Approximate values from a learned model for known or invented materials (not calculations):

crystal & space group & theory & remark & result \\
\hline
Mg$_2$CuF$_6$ & Cmce, orthorhombic & ML-r2SCAN & - & logarithmic derivative of the magnetic moment with respect to volume 0.04 \\
YCuGa3 & Cmcm & ML-r2SCAN & - & quasi-static Q$_{LSPR}$ (−ε$_1$/ε$_2$) at 633 nm 0.06 \\
Ca2HgO2Br2 & C2/m & ML-r2SCAN shifted to the HSE06 gap & - & 589 nm birefringence 0.108 \\
arsenic-tellurium-sulfur glass (32 at.% As, 25 at.% Te and 43 at.% S) & - & ML-r2SCAN+rVV10 & a learned potential made the glass & average bond distance 2.415 Å \\
Ti$_2$Sn$_3$O$_{10}$ & P4$_2$/mnm, tetragonal & ML-r2SCAN+rVV10 and r2SCAN & - & highest polar LO phonon frequency 786 cm-1 \\
Si$_2$H$_6$Sb$_8$Se$_3$Pb & P2$_1$/c, monoclinic & ML-r2SCAN+rVV10 & - & longitudinal wave speed c$_L$ 2.49 km s⁻¹ \\
Ba$_{16}$Zr$_7$VO$_{32}$ & P4/mmm, tetragonal & ML-r2SCAN+U and HSE06 & - & frequency of the most intense IR-active phonon 272 cm-1 \\
La$_6$TlO$_5$ & C2/m, monoclinic & ML-r2SCAN+rVV10 & - & ε″ (interband, 0.75 eV) 32.1 \\
BaTaAlC & P$\bar{6}$m2, hexagonal & ML-r2SCAN & - & density of states at the Fermi energy 0.499 per eV per atom \\
MgCdCr$_2$S$_8$ & P$\bar{3}$, trigonal & ML-r2SCAN shifted to the HSE06 gap & - & 589 nm birefringence 0.33 \\
FeMoN & P4/nmm & ML-r2SCAN & - & F$_{vib}$(50 K) 58.1 meV atom⁻¹ \\
AgCu$_2$AsS$_4$ & Pmn2$_1$, orthorhombic & ML-r2SCAN & - & highest zone-center longitudinal optical phonon frequency 375 cm-1 \\
Be(H$_2$AsO$_2$)$_2$(104) slab & P4$_1$2$_1$2, tetragonal & ML-r2SCAN+rVV10 & - & energy of filled surface states above the top of the valence band 0.70 eV \\
Rb$_3$P & P6$_3$/mmc, hexagonal & ML-r2SCAN & - & polaron binding energy E$_p$ (holes) 58 meV \\
PtSi(100)/PmPo(100) stack & - & ML-r2SCAN+rVV10 & - & junction contact potential 1.87 eV \\
PtTi$_2$Sn$_4$ & R$\bar{3}$m, rhombohedral & ML-r2SCAN+rVV10 & - & average volume per atom 21.6 A^3/atom \\